Estimates for ideal, clean interfaces

Compound, Functional, Remark, Work of separation W_sep [J m-2]
Os(0001) on top of antifluorite-structured Na2O(111), ML-predicted r2SCAN+rVV10, this method failed a lab check: a work of adhesion's change between two substrates, 0.75
CuAu(101) on NiSi(111) (MnP structure), ML-predicted r2SCAN+rVV10, "this method has passed no lab check, and failed one on pairs that react", 2.66
fcc Pd(111)/cubic InSb(110) junction, ML-predicted r2SCAN+rVV10, this method failed a lab check: work of separation, 2.27
Pnma Co2Si(001) on Fm-3m Al(100), ML-predicted r2SCAN+rVV10, -, 3.5
C15 ZrW2(110)/cubic Cu3NbS4(110) junction, ML-predicted r2SCAN+rVV10, this method failed a lab check: work of separation, 3.22
hexagonal BaAg5(0001)/hexagonal Ru(0001) junction, ML-predicted r2SCAN+rVV10, -, 2.68
zinc-blende AlSb(111)B/rhombohedral RbSmSe2(0001) junction, ML-predicted r2SCAN+rVV10, -, 0.38
Sc(0001) on top of MnP-structured PdSi(111), ML-predicted r2SCAN+rVV10, "this method has passed no lab check, and failed one on pairs that react", 3.58
P213 PtAl(100) on P63/m Nb3Se4(10-10), ML-predicted r2SCAN+rVV10, -, 1.48
Sr(111) on top of orthorhombic perovskite-structured YAlO3(010), ML-predicted r2SCAN+rVV10, this method failed a lab check: a work of adhesion's change between two substrates, 2.39
α-Pt2Si(112)/C15 NdMg2(111) junction, ML-predicted r2SCAN+rVV10, -, 3.34
cubic ScAs(100)/cubic TiW(100) [bcc (100)] junction, ML-predicted r2SCAN+rVV10, -, 2.24
C15 ScNi2(111)/fcc Th(111) junction, ML-predicted r2SCAN+rVV10, -, 3.72
I41md NbP(103) on Pnma TiSi(210), ML-predicted r2SCAN+rVV10, -, 2.36
Pm-3m TbZn(111) on Fm-3m Au(100), ML-predicted r2SCAN+rVV10, -, 3.19
L10 MnPt(110)/α-Ga(100) junction, ML-predicted r2SCAN+rVV10, -, 2.94
cubic Mg2Ge(111)/trigonal TiS2(0001) junction, ML-predicted r2SCAN+rVV10, -, 1.02
Fm-3m Ir(111) on Fm-3m Ni(100), ML-predicted r2SCAN+rVV10, -, 5.44
monoclinic InTaO4(010)/fluorite CaF2(111) junction, ML-predicted r2SCAN+rVV10, -, 0.59
cubic TaC(100)/rhombohedral ZnPdF6(12-32) junction, ML-predicted r2SCAN+rVV10, this method failed a lab check: work of separation, 3.09
rhombohedral MoB2(10-14)/cubic AgBr(100) junction, ML-predicted r2SCAN+rVV10, this method failed a lab check: work of separation, 1.15
hexagonal Ti3Se4(10-10)/rhombohedral Ni3S2(01-12) junction, ML-predicted r2SCAN+rVV10, -, 2.09
fcc Ag(111)/cubic InP(100) junction, ML-predicted r2SCAN+rVV10, this method failed a lab check: work of separation, 1.5
cubic CsH(100)/zinc-blende ZnTe(100) junction, ML-predicted r2SCAN+rVV10, -, 0.79
monoclinic NbTe2(20-1)/β-W(111) junction, ML-predicted r2SCAN+rVV10, -, 2.46
P63/mmc Be(0001) on Pnma TcP3(100), ML-predicted r2SCAN+rVV10, this method failed a lab check: work of separation, 2.51
orthorhombic PdGe(111)/rhombohedral Y2C(0001) junction, ML-predicted r2SCAN+rVV10, -, 2.97
orthorhombic TiGe2(111)/cubic MgAu(110) junction, ML-predicted r2SCAN+rVV10, -, 1.48
cubic LuRh2(100)/orthorhombic InPO4(011) junction, ML-predicted r2SCAN+rVV10, this method failed a lab check: work of separation, 2.67
hexagonal TaSi2(10-10)/tetragonal Sr3Ti2O7(001) junction, ML-predicted r2SCAN+rVV10, this method failed a lab check: work of separation, 1.88
orthorhombic Ru2Si(010)/orthorhombic Ca3SiO(001) junction, ML-predicted r2SCAN+rVV10, this method failed a lab check: work of separation, 1.77
Cmcm NiB(110) on P4/nmm PbClF(001), ML-predicted r2SCAN+rVV10, this method failed a lab check: work of separation, 0.73